Rough figures, taken from calculations and perturbed at random.

For the segregation energy (from the interior of Si0.5Ge0.5) for N in place of Ge or Si at the interface of Si0.5Ge0.5 on Si(110) (1.19×10¹⁴ per cm²) (remark: another sort of site lies lower; the alloy is an ordered stand-in), the approximate r2SCAN value is about -0.1 eV.
Note on Bi_As at the Al₀.₅Ga₀.₅As/GaAs(001) interface (1.56×10¹⁴ cm⁻²): segregation energy (from the interior of Al0.5Ga0.5As) with approximate HSE06 is about -0.14 eV.
The predicted segregation energy (from the interior of Ge) for Al_Ge or Al_Si at the Si₀.₅Ge₀.₅/Ge(001) heterointerface (1.55×10¹⁴ cm⁻²) (remark: the alloy is an ordered stand-in), using approximate r2SCAN, is about 0.1 eV.
Our approximate r2SCAN estimate of the segregation energy (from the interior of Si0.75Ge0.25) for the Si/Si₀.₇₅Ge₀.₂₅(001) heterojunction with F incorporated interstitially at the interface (1.66×10¹⁴ cm⁻²) (remark: the alloy is an ordered stand-in) is -0.04 eV.
For Sb_As at the In₀.₅Al₀.₅As/In₀.₅Ga₀.₅As(001) interface (0.72×10¹⁴ cm⁻²), the approximate r2SCAN segregation energy (from the interior of In0.5Al0.5As) is -0.1 eV.
We report the approximate r2SCAN segregation energy (from the interior of Si) for Tl in place of Ge or Si at the interface of Ge on Si(110) (1.59×10¹⁴ per cm²) as about -0.40 eV.
We report the approximate r2SCAN segregation energy (from the interior of Al0.5Ga0.5As) for Mg in place of Al or Ga at the interface of Al0.5Ga0.5As on GaAs(001) (1.56×10¹⁴ per cm²) as about 0.0 eV.
For reference, the approximate HSE06 segregation energy (from the interior of Al0.5Ga0.5As) for Mn in place of Al or Ga at the interface of Al0.5Ga0.5As on GaAs(001) (1.56×10¹⁴ per cm²) is about -0.03 eV.
With approximate r2SCAN, the segregation energy (from the interior of Si0.75Ge0.25) for bismuth substituted for germanium or silicon at the interface of Si₀.₇₅Ge₀.₂₅ grown on Si(001) (0.84×10¹⁴ cm⁻²) (remark: the alloy is an ordered stand-in) is 0.01 eV.
Next is Se_As at the In₀.₅Al₀.₅As/In₀.₅Ga₀.₅As(001) interface (0.72×10¹⁴ cm⁻²), where approximate r2SCAN puts the segregation energy (from the interior of In0.5Al0.5As) at about -0.13 eV.
In the approximate HSE06 description of Sn in place of Ge or Si at the interface of Si0.5Ge0.5 on Si(110) (1.19×10¹⁴ per cm²) (remark: the alloy is an ordered stand-in), the segregation energy (from the interior of Si0.5Ge0.5) is about -0.08 eV.
